Estimated by a model fitted to DFT

With ML-estimated HSE06, we obtain for Nb substituting for Hf next to Ta at a Hf site in monoclinic HfO2 a binding energy, neutral complex from neutral partners of 0.37 eV. With ML-HSE06, we obtain for Li at an interstitial site adjacent to the Lu_Zr substitutional defect in m-ZrO2 a binding energy (positive if they attract) (Lu_Zr(-1) + Li_i(+1) → Lu_Zr–Li_i(0)) of 0.3 eV.